Machine-learning estimates, not calculations

{"compound": "1T'-MoTe2 (001)/monoclinic Nb2Se3 (10-1)", "method": "surrogate r2SCAN+rVV10", "separation work [J m-2]": 0.37}
{"compound": "tetragonal Ti5Si4 (101)/tetragonal Nb3Si2 (100)", "method": "surrogate r2SCAN+rVV10", "separation work [J m-2]": 4.08}
{"compound": "monoclinic Ba3As14 (011)/cubic calcium oxide (100)", "method": "surrogate r2SCAN+rVV10", "separation work [J m-2]": 0.16}
{"compound": "B2 ErMg (110)/fcc aluminum (111)", "method": "surrogate r2SCAN+rVV10", "separation work [J m-2]": 2.26}
{"compound": "tetragonal lanthanum copper oxyselenide (100)/rock-salt lithium iodide (110)", "method": "surrogate r2SCAN+rVV10", "separation work [J m-2]": 0.61}
{"compound": "Pm-3m TmIn3(111) on Fd-3m PrPt2(111)", "method": "surrogate r2SCAN+rVV10", "separation work [J m-2]": 2.59}
{"compound": "rock-salt indium monotelluride (100)/MAX-phase V2GaC (0001)", "method": "surrogate r2SCAN+rVV10", "separation work [J m-2]": 2.45}
{"compound": "orthorhombic Y3Ge5 (010)/rock-salt lithium iodide (100)", "method": "surrogate r2SCAN+rVV10", "remark": "this method failed a lab check: work of separation", "separation work [J m-2]": 0.46}